According to ML-DFT (r2SCAN), Ag₃As₃Ca₃CuRu₆Si₃ (space group I4mm) has a logarithmic volume derivative of the magnetic moment of 2.87. According to ML-DFT (r2SCAN), Ga₉Ir₂Sr (space group P6/mmm) has a hyperbolic window width of 0.000 eV. At the ML-DFT (r2SCAN) level, La₃MnRh₈ (space group R3m) shows a cohesive energy of the solid of 5.45 eV per atom. At the ML-DFT (r2SCAN) level, Au₂SrY₄ (space group Ima2) shows a N(EF) including spin-orbit coupling of 0.88 per eV per atom.